Approximate values from a learned model:

YRh3Ag2 in P6/mmm, hexagonal by ML-r2SCAN meta-GGA -> wavelength at the reflectance minimum 475 nm
SrPbCl4 in P2/m, monoclinic by ML-r²SCAN+rVV10 -> energy of formation including the spin-orbit interaction -2.06 eV/atom
Au(001) on Ti-ended Ti2AlC(0001) (211 MAX structure) by ML-r²SCAN+rVV10 (remark: this method failed a lab check) -> work of adhesion (capped at twice the metal surface energy) 2.77 J/m2
Sb(0001) on Ta2O5(100) (B-type pentoxide structure) by ML-r²SCAN+rVV10 (remark: this method failed a lab check) -> equilibrium contact angle 85 deg